Estimates from a network trained on simulations (not first-principles results)

Calculations on Be7O6S (R3) with ML-HSE06 yield a predicted energy band gap of 6.77 eV.
Calculations on monoclinic In₂HfO₅ (P2₁/m) with ML-HSE06 yield a predicted energy band gap of 3.39 eV.
With ML-HSE06, we obtain for tetragonal RbRuTeO₆ (P4₁) a predicted energy band gap of 2.13 eV.
Calculations on orthorhombic BaCrVO₄ (Imma) with ML-GW (G₀W₀@r2SCAN) yield a predicted energy band gap of 1.65 eV.